# Output of a DFT surrogate (not simulated directly)

ML-r2SCAN meta-GGA run on WRhBi2 (space group Pmmm, no. 47) finished: isochoric specific heat at 298 K = 0.139 J/(g K)
ML-r2SCAN meta-GGA run on Tm2InIrO8 (space group Cmmm, no. 65) finished: isochoric specific heat at 298 K = 0.300 J/(g K)
ML-r2SCAN meta-GGA run on LiLuO2 (space group R-3m, no. 166) finished: isochoric specific heat at 298 K = 0.386 J/(g K)
ML-r2SCAN meta-GGA run on Ba3ZrO5 (space group Immm) finished: isochoric specific heat at 298 K = 0.335 J/(g K)
ML-r2SCAN meta-GGA run on MgAu (space group Cmcm) finished: isochoric specific heat at 298 K = 0.213 J/(g K)
ML-r2SCAN meta-GGA run on Mg2CoRh2 (space group P3m1, no. 156) finished: isochoric specific heat at 298 K = 0.372 J/(g K)
ML-r²SCAN+rVV10 run on CaY2HfSe6 (space group Fdd2, no. 43) finished: isochoric specific heat at 298 K = 0.275 J/(g K)
ML-r²SCAN+rVV10 run on GaInSb2 (space group P2_1/c, no. 14) finished: isochoric specific heat at 298 K = 0.223 J/(g K)
ML-r2SCAN meta-GGA run on Y2ThPd6C3O6 (space group P3m1, no. 156) finished: isochoric specific heat at 298 K = 0.310 J/(g K)
ML-r²SCAN+U run on Sr9Ta2Fe3Sb5O29 (space group C2/c) finished: isochoric specific heat at 298 K = 0.406 J/(g K)
ML-r²SCAN+rVV10 run on MnH4C5N3O (space group P21) finished: isochoric specific heat at 298 K = 0.935 J/(g K)
ML-r²SCAN+rVV10 run on Zn2InCuTe2Se2 (space group P-1, no. 2) finished: isochoric specific heat at 298 K = 0.265 J/(g K)
ML-r2SCAN meta-GGA run on SrNi2As2 (space group I4/mmm) finished: isochoric specific heat at 298 K = 0.333 J/(g K)
ML-r²SCAN+rVV10 run on MnSb2Te4 (manganese antimony telluride) (space group C2/m, no. 12) finished: isochoric specific heat at 298 K = 0.213 J/(g K)
ML-r2SCAN meta-GGA run on CoYScAsO7 (space group Imma, no. 74) finished: isochoric specific heat at 298 K = 0.533 J/(g K)
ML-r²SCAN+rVV10 run on SrSc2Se4 (space group P-62m) finished: isochoric specific heat at 298 K = 0.336 J/(g K)
ML-r²SCAN+rVV10 run on Ca3Te2Se (space group P-3m1, no. 164) finished: isochoric specific heat at 298 K = 0.315 J/(g K)
ML-r²SCAN+U run on MgP2O6 (magnesium metaphosphate) (space group C2/c, no. 15) finished: isochoric specific heat at 298 K = 0.762 J/(g K)
ML-r²SCAN+rVV10 run on Zr2Te (space group P4/nmm, no. 129) finished: isochoric specific heat at 298 K = 0.229 J/(g K)
ML-r2SCAN meta-GGA run on PrCrRuRhO8 (space group I4/mmm) finished: isochoric specific heat at 298 K = 0.426 J/(g K)
ML-r²SCAN+U run on spinel MnRh2O4 finished: isochoric specific heat at 298 K = 0.399 J/(g K)
ML-r²SCAN+U+rVV10 run on CoI2Br (space group C2/c) finished: isochoric specific heat at 298 K = 0.245 J/(g K)
ML-r2SCAN meta-GGA run on Ra4Sr2La3NbO16 (space group P1, no. 1) finished: isochoric specific heat at 298 K = 0.305 J/(g K)
ML-r²SCAN+rVV10 run on Sc4GaTeSe2 (space group P2/m, no. 10) finished: isochoric specific heat at 298 K = 0.349 J/(g K)
ML-r2SCAN meta-GGA run on Ti3NiC4 (space group Immm, no. 71) finished: isochoric specific heat at 298 K = 0.558 J/(g K)
ML-r²SCAN+U run on BaSrGd4O8 (space group Pc, no. 7) finished: isochoric specific heat at 298 K = 0.307 J/(g K)
ML-r²SCAN+rVV10 run on Rb3(O2)2F (space group Immm, no. 71) finished: isochoric specific heat at 298 K = 0.525 J/(g K)
ML-r²SCAN+U run on Ba7NiIr2O12 (space group R32, no. 155) finished: isochoric specific heat at 298 K = 0.296 J/(g K)
ML-r²SCAN+rVV10 run on SiF4 (silicon(IV) fluoride) (space group I4/mmm, no. 139) finished: isochoric specific heat at 298 K = 0.843 J/(g K)
ML-r²SCAN+U run on LiTlMnCl4 (space group P21/m) finished: isochoric specific heat at 298 K = 0.400 J/(g K)
ML-r²SCAN+U run on La3GdOs4O14 (space group Ibam) finished: isochoric specific heat at 298 K = 0.278 J/(g K)
ML-r2SCAN meta-GGA run on Mg13Sc18Ge8 (space group Cmm2, no. 35) finished: isochoric specific heat at 298 K = 0.528 J/(g K)